Estimates from a network trained on simulations for materials that may not exist

1. orthorhombic Ca₂MgP₂ (Cmc2₁), at 300 K: ML-r²SCAN+rVV10 κ_L (isotopically pure) 4.1 W m-1 K-1
2. trigonal Cr₂Se₃S (P3m1): ML-r2SCAN meta-GGA mean κ_lat at 300 K with no phonon–isotope scattering (r2SCAN phonon BTE) 25.4 W m-1 K-1